Surrogate-model predictions

| formula | space group | system | theory | remark | transition level above valence band (+2/+1) [eV] |
|---|---|---|---|---|---|
| monoclinic HfO2 | P21/c | Be on Hf's site next to interstitial K | ML-HSE06 hybrid DFT | shallow levels aren't counted | 0.42 |